Estimates for ideal, clean interfaces

Calculations on Cmcm ZrSi2(010) on C2/m Sr2Ru3O10(10-1) with estimated r²SCAN+rVV10 yield an interfacial work of separation of 4.77 J/m^2.
With estimated r²SCAN+rVV10, we obtain for the PbWO4 (101) (scheelite structure)/Ca (001) interface (remark: this method failed a lab check: a work of adhesion's change between two substrates) an interfacial work of separation of 1.19 J/m^2.
Calculations on the CoAl (110) [Pm-3m]/Si3N4 (10-10) [P63/m] interface with estimated r²SCAN+rVV10 (remark: this method failed a lab check: work of separation) yield an interfacial work of separation of 2.62 J/m^2.
Calculations on the TiGa3 (101) [I4/mmm]/Mo5Si3 (101) [I4/mcm] interface with estimated r²SCAN+rVV10 yield an interfacial work of separation of 3.82 J/m^2.
With estimated r²SCAN+rVV10, we obtain for La(111) on Pd-ended PdCoO2(0001) (delafossite structure) (remark: this method has passed no lab check, and failed one on pairs that react) an interfacial work of separation of 4.56 J/m^2.
Calculations on Pmmn RuB2(100) on P21/c MoO2(10-1) with estimated r²SCAN+rVV10 yield an interfacial work of separation of 2.51 J/m^2.
Calculations on P42/ncm AuBr(001) on R3m BaTiO3(11-20) with estimated r²SCAN+rVV10 yield an interfacial work of separation of 0.27 J/m^2.
Calculations on the LaYO3 (100) [Pnma]/NdPdBi (110) [F-43m] interface with estimated r²SCAN+rVV10 yield an interfacial work of separation of 1.33 J/m^2.
With estimated r²SCAN+rVV10, we obtain for the Hf3AlN (001) [Cmcm]/CaTi2O4 (001) [Cmcm] interface an interfacial work of separation of 2.41 J/m^2.
Calculations on the Li (110) [Im-3m]/SrMg (110) [Pm-3m] interface with estimated r²SCAN+rVV10 yield an interfacial work of separation of 1.01 J/m^2.
With estimated r²SCAN+rVV10, we obtain for the PrPt2 (111) [Fd-3m]/Si (100) [Fd-3m] interface (remark: this method failed a lab check: work of separation) an interfacial work of separation of 3.26 J/m^2.
Calculations on P4/mmm MnPd(001) on Fm-3m PrN(100) with estimated r²SCAN+rVV10 (remark: this method failed a lab check: work of separation) yield an interfacial work of separation of 2.07 J/m^2.
With estimated r²SCAN+rVV10, we obtain for the Na (110) [Im-3m]/MnSb (10-10) [P63/mmc] interface an interfacial work of separation of 1.26 J/m^2.
Calculations on the LaMg3 (111) [Fm-3m]/TiO2 (100) [P42/mnm] interface with estimated r²SCAN+rVV10 (remark: this method failed a lab check: work of separation) yield an interfacial work of separation of 1.95 J/m^2.
Calculations on Pnma SrH2(100) on Pnma Cd2GeAs4(001) with estimated r²SCAN+rVV10 yield an interfacial work of separation of 0.82 J/m^2.
Calculations on I4/mmm TaNi2(001) on Fd-3m LaMg2(100) with estimated r²SCAN+rVV10 yield an interfacial work of separation of 3.29 J/m^2.
With estimated r²SCAN+rVV10, we obtain for the Mo2GaC (0001) [P63/mmc]/GeSe (001) [Pnma] interface (remark: this method failed a lab check: work of separation) an interfacial work of separation of 2.86 J/m^2.
Calculations on the W5Si3 (101) [I4/mcm]/YRh2 (111) [Fd-3m] interface with estimated r²SCAN+rVV10 yield an interfacial work of separation of 4.02 J/m^2.
Calculations on the In (001) [I4/mmm]/Y2GeO5 (10-1) [C2/c] interface with estimated r²SCAN+rVV10 (remark: this method failed a lab check: work of separation) yield an interfacial work of separation of 0.5 J/m^2.
With estimated r²SCAN+rVV10, we obtain for the Bi4Se3 (0001) [R-3m]/Cu2SnTe3 (101) [Imm2] interface an interfacial work of separation of 0.46 J/m^2.
With estimated r²SCAN+rVV10, we obtain for Pm-3m TbZn(110) on P63/mmc Lu(10-10) an interfacial work of separation of 2.4 J/m^2.
With estimated r²SCAN+rVV10, we obtain for C2/m Pt3Si(11-1) on P6222 NbSi2(0001) an interfacial work of separation of 3.95 J/m^2.
With estimated r²SCAN+rVV10, we obtain for the Nb2AlC (0001) [P63/mmc]/ZrB2 (10-11) [P6/mmm] interface an interfacial work of separation of 4.43 J/m^2.
With estimated r²SCAN+rVV10, we obtain for the Rh (110) [Fm-3m]/GdScO3 (001) [Pnma] interface (remark: this method failed a lab check: work of separation) an interfacial work of separation of 2.22 J/m^2.
Calculations on Ca(001) on Li3PO4(010) (lithiophosphate structure) with estimated r²SCAN+rVV10 (remark: this method failed a lab check: a work of adhesion's change between two substrates) yield an interfacial work of separation of 0.56 J/m^2.
With estimated r²SCAN+rVV10, we obtain for the RbGeI3 (110) [Pm-3m]/BiFeO3 (11-20) [R3c] interface an interfacial work of separation of 0.6 J/m^2.
Calculations on the Re-terminated ReB2 (0001) (rhenium diboride structure)/Na (110) interface with estimated r²SCAN+rVV10 (remark: this method has passed no lab check, and failed one on pairs that react) yield an interfacial work of separation of 1.47 J/m^2.
With estimated r²SCAN+rVV10, we obtain for the V3B2 (100) [P4/mbm]/LiZnP (110) [F-43m] interface (remark: this method failed a lab check: work of separation) an interfacial work of separation of 2.73 J/m^2.
With estimated r²SCAN+rVV10, we obtain for the Ti3B4 (001) [Immm]/AlP (110) [F-43m] interface (remark: this method failed a lab check: work of separation) an interfacial work of separation of 2.15 J/m^2.
With estimated r²SCAN+rVV10, we obtain for Fm-3m Pd(111) on P42/mnm MnF2(110) (remark: this method failed a lab check: work of separation) an interfacial work of separation of 0.75 J/m^2.
With estimated r²SCAN+rVV10, we obtain for Pm-3n Nb3Sn(110) on P42/mnm IrO2(110) an interfacial work of separation of 5.11 J/m^2.
Calculations on the MgTe (10-10) [P63mc]/SnSe2 (0001) [P-3m1] interface with estimated r²SCAN+rVV10 yield an interfacial work of separation of 0.22 J/m^2.